At the ML-HSE06, on the structure from r2SCAN+U level, cubic Eu₆Hf₅Cl₉O₁₂ [No. 229] shows an electronic permittivity of 3.70.
According to ML-r2SCAN+U and HSE06, LaTiSi2O7 [C2] has an electronic permittivity of 3.32.